Task: estimate the ML-r2SCAN+U+rVV10 result for KCaCrCl6 in P-31c.
Answer: electron band mass 24 m0

Q: What does ML-r2SCAN+U give for WCoMg₂O₆ in C2/m?
A: The electron band mass is 3 m0.

Q: What does ML-r2SCAN+rVV10 give for InAgBa₂Te₄ in I4̄2m?
A: The electron band mass is 0.4 m0.

Task: estimate the ML-r²SCAN result for NiCaO₃ in P6₃22.
Answer: electron band mass 4 m0